Estimates for ideal, clean interfaces

With surrogate r2SCAN+rVV10, we obtain for R-3m HgIn(11-20) on P63/mmc MnAs(10-10) an interface separation energy of 1.2 J m-2. With surrogate r2SCAN+rVV10, we obtain for Zr(0001) [P6₃/mmc] covered by Y₃Ge₅(011) [Fdd2] an interface separation energy of 3.1 J m-2. Calculations on R-3m PtCoO2(0001) on P-3m1 ZrS2(0001) with surrogate r2SCAN+rVV10 (remark: this method failed a lab check: work of separation) yield an interface separation energy of 2.5 J m-2. With surrogate r2SCAN+rVV10, we obtain for Hg₃S₂Cl₂(100) [I2₁3] covered by YSb(100) [Fm-3m] (remark: this method failed a lab check: work of separation) an interface separation energy of 1.4 J m-2. Calculations on P6/mmm NbB2(11-20) on P6/mmm ZrB2(0001) with surrogate r2SCAN+rVV10 yield an interface separation energy of 5.8 J m-2. Calculations on CaMnO₃(010) [Pnma] covered by Cu(110) [Fm-3m] with surrogate r2SCAN+rVV10 (remark: this method failed a lab check: work of separation) yield an interface separation energy of 2.1 J m-2. With surrogate r2SCAN+rVV10, we obtain for PdAs₂(111) [Pa-3] covered by Pt(111) [Fm-3m] an interface separation energy of 3.3 J m-2. Calculations on P-6m2 NbN(10-11) on Fm-3m LiBr(100) with surrogate r2SCAN+rVV10 (remark: this method failed a lab check: work of separation) yield an interface separation energy of 1.1 J m-2.